Estimates, from a fitted model

For each compound: ML-estimated elastic constant C11 [GPa]; ML-estimated highest zone-center phonon frequency [cm⁻¹]
CrCoNi0.98Rh0.02 is 254, 289
SrBiAlO4 is 110, 826
Ca3CoSb2O9 is 228, 745
Tm21W8Sn7Si12 [Fm-3m] is 185, 352
Er2O2Fe2OS2 is 198, 569
Cs2AgBiF6 is 73, 440
Ti0.38V0.62 is 163, 296
Cd2As [P-62m] is 82, 172
CoV2Ag2CsO8 is 129, 883
AlVO4 is 253, 1017
NdGd2MgSb7Ir2 is 142, 238
Ni2DyB2N is 319, 968
NiCoPr is 127, 240
Ge0.94Si0.06O2 is 102, 994
Cu2.9492In0.0909Ga0.8179Be0.142 is 166, 349
Nd3WCl3S6 is 89, 430